None of the values below was calculated or measured; each is a machine-learned estimate of what the named method would yield. Some random noise has been added.

The ML-estimated DFT-HSE06 result for the binding energy (positive if they attract) (between neutral defects) of a Feᵢ-Ptᵢ pair in molybdenite (moly disulfide) (P6₃/mmc, No. 194) is 0.9 eV.
Evaluating the bulk-to-interface transfer energy (dopant energy at the best interface site minus that in the semiconductor) for P occupying one Si site placed at the Pt<sub>3</sub>Ga-on-Si (001) interface (remark: an idealized interface) with ML-estimated DFT-r2SCAN gives -0.89 eV.
ML-estimated DFT-HSE06 puts the binding energy (positive if they attract) (between neutral defects) for interstitial Mo next to interstitial Pt in monoclinic ZrO2 (P21/c) at 0.2 eV.
For the binding energy E_b for neutral pair from neutral constituents (positive if bound) for the complex formed by Re incorporated on the Si sublattice and Cr incorporated on the Si sublattice in zincblende carborundum, the ML-estimated DFT-HSE06 value is 0.7 eV.
The ML-estimated DFT-HSE06 data give the E<sub>b</sub> (energy released on pairing) for neutral defects for a nearest-neighbor Zr<sub>C</sub>–Al<sub>i</sub> pair in C (Fd-3m, cubic) as about 2.2 eV.
The ML-estimated DFT-r2SCAN number for the energy of segregation (dopant at the optimal interface site minus dopant in the semiconductor) of one Na atom in an interstitial position placed at the Sr (fcc)-on-Ge (111) interface (remark: an idealized interface) is -0.75 eV.
